Machine-learning estimates for known or invented materials:

Ia3̄ yttrium oxide (110) covered by Fm3̄m dysprosium dihydride (110) by ML-r²SCAN+rVV10 with HSE06 band edges (remark: this method failed a lab check; 4f levels left out) -> Schottky barrier Φn 1.02 eV
F4̄3m gallium antimonide (110) covered by Fm3̄m lanthanum monotelluride (100) by ML-r²SCAN+rVV10 with HSE06 band edges (remark: this method failed a lab check) -> Schottky barrier Φn 0.57 eV
Pnma lanthanum yttrium oxide (001) covered by P6₃/mmc titanium(0001) by ML-r²SCAN+rVV10 with HSE06 band edges (remark: this method failed a lab check) -> Schottky barrier Φn 1.69 eV
P-3m1 Ni2In3(10-10) on P-3m1 MgO2H2(0001) by ML-r²SCAN+rVV10 with HSE06 band edges (remark: this method failed a lab check) -> Schottky barrier Φn 3.17 eV